Surrogate-model predictions

Crystal & Method & Remark & Result \\
\hline
Pm-3m MgAu(100) on P213 PtAl(100) & surrogate r2SCAN+rVV10 & - & work of separation (WoS) 2.4 J m-2 \\
cubic zinc sulfide (100)/cubic strontium titanate (110) & surrogate r2SCAN+rVV10 & - & work of separation (WoS) 0.73 J m-2 \\
hexagonal Zr3Al3C5(0001)/hexagonal SrAg5(10-10) & surrogate r2SCAN+rVV10 & - & work of separation (WoS) 2.04 J m-2 \\
tetragonal titanium trialuminide (112)/rhombohedral nickel carbide (11-23) & surrogate r2SCAN+rVV10 & - & work of separation (WoS) 4.28 J m-2 \\
P63mc ZnO(0001)A on Pmc21 AlInN2(010) [wurtzite (10-10)] & surrogate r2SCAN+rVV10 & - & work of separation (WoS) 2.48 J m-2 \\
Cmcm YSi(111) on R-3m CdCl2(0001) & surrogate r2SCAN+rVV10 & this method failed a lab check: work of separation & work of separation (WoS) 0.41 J m-2 \\
trigonal lanthanum oxide (0001)/hexagonal magnesium boron nitride (10-12) & surrogate r2SCAN+rVV10 & - & work of separation (WoS) 1.68 J m-2 \\
P63/mmc Hf(0001) on P63mc AlN(11-20) & surrogate r2SCAN+rVV10 & this method failed a lab check: work of separation & work of separation (WoS) 2.79 J m-2 \\
tetragonal molybdenum disilicide (001)/hexagonal Ru7B3(10-10) & surrogate r2SCAN+rVV10 & - & work of separation (WoS) 4.59 J m-2 \\
L12 HfIr3(100)/cubic barium stannate (100) & surrogate r2SCAN+rVV10 & this method failed a lab check: work of separation & work of separation (WoS) 2.72 J m-2 \\
fluorite-type nickel disilicide (111)/wurtz-kesterite Ag2ZnSiS4(010) & surrogate r2SCAN+rVV10 & this method failed a lab check: work of separation & work of separation (WoS) 1.04 J m-2 \\
hexagonal YGa2(10-11)/tetragonal tantalum dioxide (100) & surrogate r2SCAN+rVV10 & - & work of separation (WoS) 1.25 J m-2 \\
cubic ScPt(110)/olivine-type beryllium aluminate (100) & surrogate r2SCAN+rVV10 & this method failed a lab check: work of separation & work of separation (WoS) 2.71 J m-2 \\
interface between rhodium(111) and tantalum pentoxide (110) & surrogate r2SCAN+rVV10 & this method failed a lab check: a work of adhesion's change between two substrates & interfacial cleavage energy 1.4 J m-2 \\
cubic Sc3InN(110)/tetragonal copper aluminum diselenide (110) & surrogate r2SCAN+rVV10 & this method failed a lab check: work of separation & work of separation (WoS) 1.78 J m-2 \\
tetragonal manganese(II) fluoride (110)/cubic zinc selenide (110) & surrogate r2SCAN+rVV10 & - & work of separation (WoS) 0.33 J m-2 \\
tetragonal Hf2Ge(211)/tetragonal Cr5B3(101) & surrogate r2SCAN+rVV10 & - & work of separation (WoS) 4.75 J m-2 \\
hexagonal Hf5Si3(10-11)/tetragonal AlInP2(100) [zincblende (110)] & surrogate r2SCAN+rVV10 & this method failed a lab check: work of separation & work of separation (WoS) 2.19 J m-2 \\
cubic lanthanum(110)/hexagonal BaAg5(0001) & surrogate r2SCAN+rVV10 & - & work of separation (WoS) 2.13 J m-2 \\
cubic ZrRh3(100)/hexagonal cobalt(0001) & surrogate r2SCAN+rVV10 & - & work of separation (WoS) 4.25 J m-2 \\
Fm-3m LuS(100) on P42/mnm CoGa3(001) & surrogate r2SCAN+rVV10 & - & work of separation (WoS) 1.9 J m-2 \\
CrB-type nickel monoboride (110)/orthorhombic diniobium carbide (100) & surrogate r2SCAN+rVV10 & - & work of separation (WoS) 4.45 J m-2 \\
cubic gallium arsenide (111)B/cubic cadmium fluoride (111) & surrogate r2SCAN+rVV10 & - & work of separation (WoS) 0.72 J m-2 \\
trigonal SrMg2As2(0001)/cubic germanium(111) & surrogate r2SCAN+rVV10 & - & work of separation (WoS) 1.1 J m-2 \\
Fm-3m Ag(111) on P6/mmm SrAg5(11-21) & surrogate r2SCAN+rVV10 & - & work of separation (WoS) 1.91 J m-2 \\
interface between lead(111) and tungsten disilicide (101) & surrogate r2SCAN+rVV10 & this method has passed no lab check, and failed one on pairs that react & interfacial cleavage energy 1.45 J m-2 \\
interface between iron(110) and molybdenum dioxide (100) & surrogate r2SCAN+rVV10 & this method has passed no lab check, and failed one on pairs that react & interfacial cleavage energy 2.62 J m-2 \\
hexagonal Mo2GaC(0001)/cubic manganese sulfide (100) & surrogate r2SCAN+rVV10 & this method failed a lab check: work of separation & work of separation (WoS) 2.3 J m-2 \\
Fm-3m Al(100) on P-3m1 PtTe2(0001) & surrogate r2SCAN+rVV10 & - & work of separation (WoS) 0.74 J m-2 \\
Pm-3m RbCaF3(100) on I4/mmm PbF4(001) & surrogate r2SCAN+rVV10 & - & work of separation (WoS) 0.51 J m-2 \\
tetragonal tin dioxide (110)/trigonal hafnium diselenide (0001) & surrogate r2SCAN+rVV10 & - & work of separation (WoS) 0.31 J m-2 \\
hexagonal lanthanum(0001)/cubic carbon(100) & surrogate r2SCAN+rVV10 & this method failed a lab check: work of separation & work of separation (WoS) 5.18 J m-2 \\